Rough figures, taken from calculations and perturbed at random

| crystal | symmetry | system | theory | remark | result |
|---|---|---|---|---|---|
| C | Fd-3m | As on C's site next to S on C's site | approximate hybrid DFT (HSE06) | As_C–S_C(0) has rearranged away from the named sites; the host may rearrange around As_C–S_C(0) | association energy (> 0 is attractive) for neutral pair from neutral constituents 2.6 eV |
| diamond-cubic Ge | Fd-3m | In_Ge-Sb_Ge pair | approximate hybrid DFT (HSE06) | - | association energy (> 0 is attractive) for neutral pair from neutral constituents 1.28 eV |
| wurtzite GaN | P63mc | Ge on Ga's site next to Li on Ga's site | approximate hybrid DFT (HSE06) | - | association energy (> 0 is attractive) for (Ge_Ga–Li_Ga)^+ from Ge_Ga^+ + Li_Ga^0 0.14 eV |
| diamond cubic Si | Fd-3m | In on Si's site next to Sb on Si's site | approximate hybrid DFT (HSE06) | - | association energy (> 0 is attractive) for (In_Si–Sb_Si)^0 from In_Si^- + Sb_Si^+ 0.25 eV |
| monoclinic HfO2 | P21/c | Al on Hf's site next to interstitial Cu | approximate hybrid DFT (HSE06) | - | association energy (> 0 is attractive) for (Al_Hf–Cu_i)^2- from Al_Hf^- + Cu_i^- 0.27 eV |
| β-Si3N4 | P63/m | Hf_Si-Si_N pair | approximate hybrid DFT (HSE06) | some electrons of Hf_Si–Si_N(-3) may be the host's own; some electrons of Hf_Si(-2) may be the host's own | association energy (> 0 is attractive) for (Hf_Si–Si_N)^3- from Hf_Si^2- + Si_N^- -0.32 eV |
| zinc-blende AlAs | F-43m | O on As's site next to interstitial H | approximate hybrid DFT (HSE06) | - | association energy (> 0 is attractive) for neutral pair from neutral constituents 2.88 eV |
| bixbyite In2O3 | Ia-3 | N_O-V_O pair | approximate hybrid DFT (HSE06) | - | association energy (> 0 is attractive) for neutral pair from neutral constituents 2.09 eV |
| α-quartz SiO2 | - | Sn_Si-Cu_i pair | approximate hybrid DFT (HSE06) | the host may rearrange around Sn_Si–Cu_i(-1); the host may rearrange around Cu_i(-1) | association energy (> 0 is attractive) for (Sn_Si–Cu_i)^- from Sn_Si^0 + Cu_i^- 3.25 eV |
| beta-Ga2O3 | C2/m | Be on Ga's site next to Si on Ga's site | approximate hybrid DFT (HSE06) | - | association energy (> 0 is attractive) for n-type limit, E_F = E_c 0.18 eV |
| rhombohedral LaAlO3 | - | Hf_Al-N_O pair | approximate hybrid DFT (HSE06) | Hf_Al–N_O(+5) is lower with its parts further apart; Hf_Al–N_O(+5) may not be converged | association energy (> 0 is attractive) for (Hf_Al–N_O)^5+ from Hf_Al^+ + N_O^4+ -1 eV |
| zincblende ZnS | - | Na_Zn-Na_Zn pair | approximate hybrid DFT (HSE06) | - | association energy (> 0 is attractive) for neutral pair from neutral constituents 1.96 eV |
| monoclinic ZrO2 | P21/c | N on O's site next to interstitial H | approximate hybrid DFT (HSE06) | - | association energy (> 0 is attractive) for E_F = E_v + E_g/2 0.64 eV |
| cubic MgO | Fm-3m | N_O-V_O pair | approximate hybrid DFT (HSE06) | - | association energy (> 0 is attractive) for (N_O–V_O)^2+ from N_O^0 + V_O^2+ 0.25 eV |
| α-Al2O3 | R-3c | Ga_Al-V_Al pair | approximate hybrid DFT (HSE06) | Ga_Al–v_Al(+3) can rearrange into a lower defect; Ga_Al–v_Al can rearrange into a lower defect; v_Al(+3) can rearrange into a lower defect; the host may rearrange around v_Al(+3); v_Al can rearrange into a lower defect | association energy (> 0 is attractive) for p-type limit, E_F = E_v -0.39 eV |
| hexagonal La2O3 | P-3m1 | N on O's site next to Y on La's site | approximate hybrid DFT (HSE06) | the host may rearrange around N_O–Y_La(+5); N_O–Y_La(+5) may not be converged; the host may rearrange around N_O(+5); N_O(+5) may not be converged | association energy (> 0 is attractive) for (N_O–Y_La)^5+ from N_O^5+ + Y_La^0 0.32 eV |
| wurtzite AlN | P63mc | Be_Al-S_N pair | approximate hybrid DFT (HSE06) | - | association energy (> 0 is attractive) for (Be_Al–S_N)^+ from Be_Al^0 + S_N^+ 0.83 eV |
| monoclinic ordered Hf0.5Zr0.5O2 | Pc | V_Hf-V_O pair, alloy in an ordered configuration | approximate hybrid DFT (HSE06) | v_Hf–v_O(-6) may not be converged; v_Hf can rearrange into a lower defect | association energy (> 0 is attractive) for n-type limit, E_F = E_c -0.63 eV |
| zinc-blende GaAs | F-43m | C on As's site next to S on As's site | approximate hybrid DFT (HSE06) | - | association energy (> 0 is attractive) for neutral pair from neutral constituents 1.33 eV |
| 2H-MoS2 | P63/mmc | Ta on Mo's site next to a vacancy of S | approximate hybrid DFT (HSE06) | - | association energy (> 0 is attractive) for (Ta_Mo–V_S)^2- from Ta_Mo^- + V_S^- -0.27 eV |